Surrogate-model predictions

We ran ML-r2SCAN+rVV10 on a film of Aem2 Bi2TeO5 (100) on Fm-3m LiBr (100) and found that its work of separation per unit area is 0.5 J m-2.
We ran ML-r2SCAN+rVV10 on Pnma Co2Si(001) on Fd-3m MgRh2O4(110) (remark: this method failed a lab check: work of separation) and found that its work of separation per unit area is 3.3 J m-2.
We ran ML-r2SCAN+rVV10 on a film of Pmmn Cu3Al (001) on P63/mmc NiSb (10-10) and found that its work of separation per unit area is 1.6 J m-2.
We ran ML-r2SCAN+rVV10 on a film of I-42d CuInS2 (101) on P63/mmc MoS2 (0001) and found that its work of separation per unit area is 0.3 J m-2.